TiZrBa$_2$O$_6$ [Fm$\bar{3}$m, No. 225], oxygen vacancy hopping, ion charge: -2, path: the easiest
functional: ML-HSE06 on a learned potential's paths
migration barrier: 0.7 eV